Machine-learning estimates, not calculations

Calculations on the Ti_Hf-Fe_i pair in polar orthorhombic HfO2 with ML-predicted HSE06 (remark: shallow levels aren't counted) yield a thermodynamic charge transition level (-1/-2) from the valence band of 5.07 eV. Calculations on Cl on O's site next to Mo on Al's site in α-Al2O3 with ML-estimated HSE06 (remark: shallow levels aren't counted) yield a transition level above valence band (+1/0) of 5.53 eV. With estimated HSE06, we obtain for a complex of La replacing a Ga atom and substitutional Ta on the Ga sublattice in β-Ga2O3 (remark: shallow levels aren't counted) a +2/+1 ionization level above the VBM of 3.38 eV.